Machine-learning estimates, not calculations

- Al2O3 [C2/m], interstitial Sb diffusion, θ-phase, charge +3: surrogate HSE06 kinetic barrier to long-range diffusion 1.71 eV